Approximate values: calculated results with some random noise added.

Property: E_b (isolated defects minus complex) for neutral pair from neutral constituents; system: La on Sr's site next to a vacancy of Ti in tetragonal SrTiO3 (I4/mcm) (remark: sensitive to the host's soft mode; the perfect host can distort, which the reference lacks; the host may rearrange around La_Sr–v_Ti(0); La_Sr–v_Ti can rearrange into a lower defect; the host may rearrange around v_Ti(0); v_Ti can rearrange into a lower defect); approximate HSE value: about 2.3 eV.
Checked the approximate HSE E_b (isolated defects minus complex) for neutral pair from neutral constituents for a S–vacancy defect pair (S_O–Vac_O) in monoclinic gallium(III) oxide and got about 0.54 eV.
The approximate HSE prediction for the E_b (isolated defects minus complex) for neutral pair from neutral constituents of a Sb–H defect pair (Sb_Si–H_i) in diamond cubic silicon is 1.55 eV.
Result for a F–vacancy defect pair (F_O–Vac_Si) in zirconium silicate (I41/amd) (remark: F_O–v_Si can rearrange into a lower defect; v_Si(0) can rearrange into a lower defect; the host may rearrange around v_Si(0); v_Si can rearrange into a lower defect), approximate HSE level, E_b (isolated defects minus complex) for neutral pair from neutral constituents: about 5.76 eV.
With exchange and correlation described by approximate HSE, the E_b (isolated defects minus complex) for neutral pair from neutral constituents for an O–N defect pair (O_N–N_i) in wurtzite aluminum nitride is 3.53 eV.
If approximate HSE is used for a S–vacancy defect pair (S_P–Vac_In) in zinc-blende indium phosphide (F-43m) (remark: S_P–v_In can rearrange into a lower defect; v_In(0) can rearrange into a lower defect; the host may rearrange around v_In(0); v_In can rearrange into a lower defect), the resulting E_b (isolated defects minus complex) for neutral pair from neutral constituents is 1.51 eV.
This section concerns a Ca–Mg defect pair (Ca_Ga–Mg_Ga) in monoclinic gallium(III) oxide, whose E_b (isolated defects minus complex) for neutral pair from neutral constituents in approximate HSE is 0.6 eV.
The short answer is that the approximate HSE E_b (isolated defects minus complex) for neutral pair from neutral constituents for a Cl–H defect pair (Cl_Te–H_i) in zinc-blende cadmium telluride is about 1.76 eV.
Entry for a Ga–vacancy defect pair (Ga_Zn–Vac_In) in IGZO (P2/m, alloy in an ordered configuration) (remark: Ga_Zn–v_In(0) can rearrange into a lower defect; Ga_Zn–v_In can rearrange into a lower defect; the host may rearrange around v_In(0)): approximate HSE E_b (isolated defects minus complex) for neutral pair from neutral constituents = about 2.00 eV.
For a system consisting of a vacancy of Ge next to a vacancy of Ge in diamond-cubic Ge (Fd-3m) (remark: v_Ge–v_Ge(0) may not be converged), the approximate HSE E_b (isolated defects minus complex) for neutral pair from neutral constituents is about 1.62 eV.
For a B–Li defect pair (B_Ga–Li_Ga) in wurtzite gallium nitride, the approximate HSE E_b (isolated defects minus complex) for neutral pair from neutral constituents is 0.43 eV.
Entry for As on Ge's site next to C on Ge's site in diamond-cubic Ge (Fd-3m): approximate HSE E_b (isolated defects minus complex) for neutral pair from neutral constituents = 0.38 eV.
What does approximate HSE give for the E_b (isolated defects minus complex) for neutral pair from neutral constituents of a P–P defect pair (P_Si–P_Si) in 4H-silicon carbide (P63mc)? about -0.2 eV.
The approximate HSE data give the E_b (isolated defects minus complex) for neutral pair from neutral constituents for W on Hf's site next to interstitial H in monoclinic HfO2 (P21/c) as about 2.41 eV.
According to approximate HSE, the E_b (isolated defects minus complex) for neutral pair from neutral constituents for a N–O defect pair (N_C–O_C) in 4H-silicon carbide (P63mc) equals -0.06 eV.
[approximate HSE] The E_b (isolated defects minus complex) for neutral pair from neutral constituents for an Au–C defect pair (Au_Si–C_i) in diamond cubic silicon (Fd-3m) (remark: Au_Si–C_i can rearrange into a lower defect) is 1.59 eV.
